ML estimates for known or invented materials (not first-principles results).

When C13H9ClPtS (P2_1) is calculated with ML-r2SCAN+rVV10, the gap slope with pressure is -89 meV/GPa.

We ran ML-r2SCAN on BaO3 (C2) and found that its gap slope with pressure is -1 meV/GPa.

When Ba3MnO9Ti2 (P-3m1) is calculated with ML-r2SCAN, the gap slope with pressure is 44 meV/GPa.

We ran ML-r2SCAN+U on AlGe2O20Ti10 (P-1) and found that its gap slope with pressure is -18 meV/GPa.